Surrogate-model predictions

estimated DFT-HSE06 run on monoclinic hafnium(IV) oxide (No. 14), Te dopant on an O site adjacent to the Hf vacancy (TeO–VHf) (remark: shallow levels aren't counted) finished: charge-state transition level (0/2-) referenced to the VBM = 2.63 eV